compound  space group  system  functional  result
BaO(100) (Fm-3m) grown on GeAsSe(001) (Pnna)  -  -  ML-r2SCAN+rVV10 with HSE06 band edges  conduction offset (film less substrate) 1.94 eV
LaAg3Zn2  Cmcm  -  ML-r2SCAN meta-GGA  highest plasma frequency 4.09 eV
Ag7Al3  Pm  -  ML-r2SCAN meta-GGA  interband ε2 (1.5 eV) 20.0
(0 1 0)-oriented ordered ZnGe0.5Si0.5P2 surface  P21/c  from the bulk band edges  ML-HSE06 hybrid DFT  electron affinity 3.93 eV
Mg2Sc3CuNi3Rh3  P-1  -  ML-r2SCAN meta-GGA  transverse sound speed 2.69 km/s
CaGe6Pd12Pt3  P4mm  -  ML-r2SCAN meta-GGA  sunlight absorbed by an opaque piece 40.2 %
RbZnVSe4  Cmcm  -  ML-r2SCAN meta-GGA  zero point energy 26.9 meV/atom
LaO2  I41/amd  -  ML-r2SCAN meta-GGA  elastic constant (C66) 41.6 GPa